Estimates, from a fitted model

Columns: ML-estimated average volume per atom [Å³]; ML-estimated thermal conductivity [W/mK]; ML-estimated melting point [K]; ML-estimated formation energy [eV/atom]; ML-estimated bulk modulus [GPa]
CuNd2Si3O10, 13.07 3.0 1753 -3.1 101
Ga0.3Fe1.7O3, 10.32 7.6 1688 -1.8 207
CoSi2H16O8F10, 9.33 1.8 460 -1.8 26.3
HgDy2H4O6, 10.52 1.7 1043 -2.0 92
Sb2Tl4S11, 26.0 0.8 766 -0.26 20.4
Ni3LuSr2O6, 12.75 3.7 1938 -2.3 111
PtRb2C4Br2N4 (P21/c), 22.3 1.2 581 -0.31 13.6
Cs2TiSi3H2O10, 14.28 1.5 1146 -2.7 53
ordered DySe2.5S6.5, 25.1 1.3 658 -0.53 18.0
SnSbF7, 15.51 1.2 563 -2.4 18.8
SrAg2O4, 13.66 3.8 1389 -1.1 100
BiZr2, 23.4 9 1923 -0.55 94
Ni4Ho8Ba5O21, 13.90 2.2 2262 -3.1 131
Pb2PdIr3Rb2Br17, 30.7 0.47 696 -0.80 16.6
MoGaSmO6, 12.66 2.8 1622 -2.6 124
LaSiTe3, 32.1 0.72 1310 -1.0 36.4
La3MgBi5, 30.5 6.5 1403 -0.9 57
Sb0.95Nb0.05ICl2F6, 20.1 0.9 408 -1.7 11.5
MnNaAs3Se6, 24.6 1.1 764 -0.44 30.4
KHfCu2Se4, 24.9 1.0 1188 -1.0 27.5
ReFeF6, 13.53 2.0 846 -2.3 21.3
Bi5CoCe3, 28.2 2.1 1307 -0.74 64
H8MoC2BF4O, 9.53 1.6 408 -1.1 16.4
Fe3RbF10, 14.20 2.6 1005 -2.7 40.8
WCsSClO5, 19.35 1.4 801 -1.8 20.8
CeMnP, 19.34 3.5 1780 -1.2 80
Be2CaSi2, 15.49 24 1526 -0.29 80
MgCl2O4, 14.67 2.5 556 -0.74 25.7
Fe6YO12, 10.41 5.4 1664 -1.9 188
BH6Br3O3, 14.56 1.2 386 -1.1 13.2
Tm6H18C6N5, 9.66 2.9 935 -0.62 48.9
Fe3Ba2H2OF13, 12.79 1.7 871 -2.8 46.6